# Approximate values from a learned model

Formula  Theory  Remark  Result
melt-quenched amorphous 59Al₂O₃·36.1SiO₂·4.9Ta₂O₅  ML-hybrid DFT (HSE06)  a learned potential made the glass  estimated band gap Eg including band-tail states 5.4 eV
amorphous As84Y16 oxide  ML-hybrid DFT (HSE06)  a learned potential made the glass  estimated band gap Eg including band-tail states 4.5 eV
melt-quenched amorphous As₁₉Te₁₅Se₆₆  ML-r²SCAN+D3  a learned potential made the glass  estimated band gap (tail states excluded) 1.4 eV
melt-quenched amorphous As₂₈Te₅₈Se₁₄  ML-hybrid DFT (HSE06)  a learned potential made the glass  estimated band gap (tail states excluded) 1.4 eV
amorphous Sb92La8 oxide  ML-hybrid DFT (HSE06)  a learned potential made the glass  estimated band gap Eg including band-tail states 3.5 eV
amorphous Ge71Mg29 oxynitride with 13% N  ML-hybrid DFT (HSE06)  a learned potential made the glass  estimated band gap Eg including band-tail states 3.9 eV
melt-quenched amorphous 67.5SiO₂·25.8Al₂O₃·6.6Ta₂O₅  ML-DFT (r2SCAN)  a learned potential made the glass  estimated band gap Eg including band-tail states 4.0 eV
melt-quenched amorphous Ga₄Ge₂₀Te₃₁Se₄₅  ML-hybrid DFT (HSE06)  a learned potential made the glass  estimated band gap (tail states excluded) 1.8 eV